cubic Mg4P6N12O [I-43m], interstitial nitrogen / ML-r2SCAN with HSE06 band edges (remark: further charges may be stable) / transition level above valence band (0/-1): 3.15 eV
tetragonal GaHf17C6N6 [I4/mmm], neutral missing nitrogen atom, μ_N at the N-rich limit / ML-r2SCAN / formation energy: 3.34 eV